Machine-learning estimates, not calculations

formula & method & remark & result \\
\hline
K(110) on top of InTaO4(010) (wolframite type) & ML-r2SCAN+rVV10 & this method failed a lab check: a work of adhesion's change between two substrates & interface separation energy 1.25 J m⁻² \\
Im-3m W(110) on I-42m V3S(110) & ML-r2SCAN+rVV10 & - & work of separation per unit area 4.22 J m⁻² \\
Re(0001) on N-ended TaN(0001) (tungsten carbide structure) & ML-r2SCAN+rVV10 & this method has passed no lab check, and failed one on pairs that react & interface separation energy 4.56 J m⁻² \\
SiS2(010) [Ibam]/SrMoO4(001) [I41/a] & ML-r2SCAN+rVV10 & - & work of separation per unit area 0.36 J m⁻² \\
CaHCl(001) [P4/nmm]/SrCuAs(10-10) [P63/mmc] & ML-r2SCAN+rVV10 & - & work of separation per unit area 0.31 J m⁻² \\
BaF2(111) [Fm-3m]/CdF2(111) [Fm-3m] & ML-r2SCAN+rVV10 & - & work of separation per unit area 0.6 J m⁻² \\
LaSF(001) [P4/nmm]/Al2O3(0001) [R-3c] & ML-r2SCAN+rVV10 & - & work of separation per unit area 1.11 J m⁻² \\
R32 Ni3Se2(01-12) on R-3m B6As(10-11) & ML-r2SCAN+rVV10 & this method failed a lab check: work of separation & work of separation per unit area 1.45 J m⁻² \\
Ti8C5(01-12) [R-3m]/WB(001) [I41/amd] & ML-r2SCAN+rVV10 & - & work of separation per unit area 4.64 J m⁻² \\
La(001) on top of C-terminated Ti3AlC(001) (antiperovskite type) & ML-r2SCAN+rVV10 & this method has passed no lab check, and failed one on pairs that react & interface separation energy 2.08 J m⁻² \\
Fd-3m Fe3O4(100) on I4/mmm SnF4(001) & ML-r2SCAN+rVV10 & this method failed a lab check: work of separation & work of separation per unit area 0.98 J m⁻² \\
Ni3S2(10-11) [R32]/BiOF(001) [P4/nmm] & ML-r2SCAN+rVV10 & this method failed a lab check: work of separation & work of separation per unit area 0.5 J m⁻² \\
SrBiO3(011) [P21/c]/Ba4Ta2O9(0001) [P63/m] & ML-r2SCAN+rVV10 & - & work of separation per unit area 1.15 J m⁻² \\
MgCN2(01-12) [R-3m]/Ba2ZnAs2(110) [Ibam] & ML-r2SCAN+rVV10 & - & work of separation per unit area 0.38 J m⁻² \\
BaH2(100) [Pnma]/SrHfO3(101) [Pnma] & ML-r2SCAN+rVV10 & - & work of separation per unit area 1.67 J m⁻² \\
AgLaOS(102) [P4/nmm]/KCl(100) [Fm-3m] & ML-r2SCAN+rVV10 & - & work of separation per unit area 0.39 J m⁻² \\
GdAlO3(100) [Pnma]/Si(110) [Fd-3m] & ML-r2SCAN+rVV10 & - & work of separation per unit area 2.11 J m⁻² \\
CuTe(001) [Pmmn]/TlAgTe(101) [Pnma] & ML-r2SCAN+rVV10 & this method failed a lab check: work of separation & work of separation per unit area 0.31 J m⁻² \\
CdP2(100) [Pna21]/KTaO3(110) [Pm-3m] & ML-r2SCAN+rVV10 & - & work of separation per unit area 0.86 J m⁻² \\
Co2FeAl(110) [Fm-3m]/YPt3(110) [Pm-3m] & ML-r2SCAN+rVV10 & - & work of separation per unit area 4.57 J m⁻² \\
BaI2(100) [Pnma]/LiRhO2(0001) [R-3m] & ML-r2SCAN+rVV10 & - & work of separation per unit area 0.35 J m⁻² \\
Se(10-10) [P3121]/AgAlTe2(101) [I-42d] & ML-r2SCAN+rVV10 & - & work of separation per unit area 0.21 J m⁻² \\
NdSe(100) [Fm-3m]/Li2CeP2(0001) [P-3m1] & ML-r2SCAN+rVV10 & this method failed a lab check: work of separation & work of separation per unit area 0.78 J m⁻² \\
LaPb3(100) [Pm-3m]/MoO2(010) [P21/c] & ML-r2SCAN+rVV10 & - & work of separation per unit area 1.7 J m⁻² \\